ML estimates for real and hypothetical materials.

| Crystal | Space group | Method | Intrinsic resistivity at 300 K [μΩ cm] |
|---|---|---|---|
| barium zinc silicide Ba3Zn3Si2 | P3 | ML-DFT-r2SCAN | 161 |
| zinc zirconium silicide ZnZr6Si4 | P-6m2 | ML-DFT-r2SCAN | 64 |